Surrogate-model predictions for real and hypothetical materials (not simulated directly)

formula, symmetry, case, theory, remark, result
HgCd3Te4, Pna21, -, ML-r2SCAN+rVV10 and PBEsol+U, -, ε(0) 13.2
niobium metal, -, Rh in dilute solid solution, ML-r2SCAN, -, heat of solution with respect to the pure elemental solute -1.41 eV
Ca7Ag32InF40, P-4, -, ML-r2SCAN, -, enthalpy of formation -1.85 eV atom⁻¹
C2/m As2Te3(100) on Fm-3m K2O(111), -, -, ML-r2SCAN+rVV10 with HSE06 band edges, -, valence-band edge of As2Te3 above that of K2O 0.05 eV
magnesium metavanadate (213) surface, "Amm2, orthorhombic", from the bulk band edges, ML-HSE06, -, ionization energy 9.42 eV
single-layer SnS/TaN (110), -, -, ML-r2SCAN+rVV10, -, energy per unit area to separate the interface into unrelaxed slabs 3.93 J m-2
amorphous Si53Y43Al4 oxynitride with 23% N, -, -, ML-HSE06, a learned potential made the glass, predicted gap with tail states 4.60 eV
BiO(CH4N2)(CH4AsO3N2)(CH5AsO3N2)2(OH)2, "P1, triclinic", -, ML-HSE06+D3, -, predicted band gap Eg 5.11 eV
Sr3ZrSe4, P3m1, -, ML-r2SCAN+rVV10, -, rigidity modulus 34.0 GPa
intermetallic V6MnMg, "P4/nbm, tetragonal", -, ML-r2SCAN, -, bulk modulus B0 100 GPa
Rh3Zn2, P4/mmm, -, ML-r2SCAN, -, ρ(300 K) 17.7 micro-ohm cm
film of Au (111) on C49-structured TiSi2 (010), -, -, ML-r2SCAN+rVV10, this method failed a lab check, W_sep 2.59 J m-2